Rough figures, taken from calculations and perturbed at random

approximate r2SCAN run on YOF (space group R-3m), Be on the Y site paired with a Y vacancy, q = -4, rhombohedral (remark: The guest and the vacancy have formal charges of one sign, so they may repel, and be kept together only by the definition; The lowest form's or the saddle's largest moves, in the smaller cell and then in HSE06, add up to over 0.8 Å, so HSE06's value is less sure) finished: activation energy for migration (within the (0 0 1) plane) = 2.15 eV
approximate HSE06 run on 4H-SiC, complex of Mg on the Si sublattice and one H atom in an interstitial position at nearest-neighbour separation finished: binding energy (positive if they attract) (between neutral defects) = 3.58 eV